Estimates, from a fitted model

Columns: ML-estimated band gap [eV]; ML-estimated enthalpy of formation [eV per atom]
rubidium terbium silver sulfide (RbTb<sub>2</sub>Ag<sub>3</sub>S<sub>5</sub>), 2.28 -1.36
Li<sub>5</sub>As<sub>0.1</sub>P<sub>0.9</sub>O<sub>6</sub> (C2/m), 6.39 -2.45
aluminum indium oxide (AlInO<sub>3</sub>), 4.30 -2.68
sodium copper titanium sulfide (Na<sub>2</sub>Cu<sub>2</sub>TiS<sub>4</sub>), 1.81 -1.10
H<sub>2</sub>N<sub>2</sub>Ti, 2.61 -0.76
Si<sub>0.303</sub>Sn<sub>0.707</sub>In<sub>0.01</sub>Al<sub>0.01</sub>Te, 0.61 -0.26
lithium rhodium cerium arsenide (Li<sub>1.8</sub>Rh<sub>0.2</sub>CeAs<sub>2</sub>), 0.65 -1.10
Sr3Se2(ClO2)2, 3.81 -2.29
C2MnS2Sb2, 1.90 0.03
CaAg2SnS4, 1.74 -0.83
Cs<sub>1.99</sub>K<sub>0.01</sub>TlBiBr<sub>6</sub>, 2.13 -1.33
Zn<sub>4</sub>Na<sub>2</sub>B<sub>4</sub>S<sub>11</sub>, 3.30 -0.84
barium iron selenide (Ba<sub>0.97</sub>Fe<sub>0.03</sub>Se), 2.99 -2.26
BaMnSO, 2.33 -2.17
Ba0.25CuMg0.75PrS3, 2.18 -1.71
tantalum gallium lead oxide (TaGaPb<sub>2</sub>O<sub>6</sub>), 3.28 -2.13
Ge<sub>5</sub>HgK<sub>2</sub>Se<sub>12</sub>, 2.11 -0.54
Rb<sub>3</sub>Te<sub>3</sub>AsO<sub>13</sub>, 3.13 -1.51
CsPbI1.1Br1.9, 2.22 -1.30
Nb<sub>2</sub>K<sub>3</sub>AsS<sub>11</sub> (Cc), 2.05 -0.91
Tl3FeSe3, 0.88 -0.38
Cu<sub>3</sub>CaH<sub>6</sub>F<sub>2</sub>O<sub>6</sub>, 3.25 -1.51
In<sub>2</sub>Se<sub>2.92</sub>S<sub>0.08</sub>, 1.73 -0.62
Al<sub>0.2277</sub>In<sub>0.02</sub>Ga<sub>0.75</sub>B<sub>0.0023</sub>N, 3.73 -0.91
cesium niobium chromium oxide (CsNbCrO<sub>6</sub>), 2.19 -2.28
KIn<sub>0.97</sub>Si<sub>0.03</sub>Se<sub>2</sub>, 2.57 -1.05
InN<sub>0.95</sub>Sb<sub>0.05</sub>, 0.73 -0.07
sodium rubidium titanium sulfide (Na<sub>2</sub>Rb<sub>2</sub>TiS<sub>4</sub>), 2.94 -1.48
SrZrO<sub>0.77</sub>S<sub>2.23</sub>, 2.48 -2.49
ZnBi<sub>2</sub>Te<sub>4</sub>, 0.37 -0.29
MgSiAg2Se4, 2.50 -0.63
Ca2Ho0.02Sc0.98Cu3O6, 1.46 -2.26